# Learned estimates of DFT results for possibly hypothetical materials

Compound  Space group  System  Theory  Result
Li3Ca2IrO6  C2/m  at 300 K  ML-r2SCAN+U  isochoric heat capacity 3.0 MJ/(m³ K)
SiH₂  R3̄m  -  ML-DD-r2SCANH with spin-orbit coupling  excess of the least direct gap over the band gap by DD-r2SCANH 0.26 eV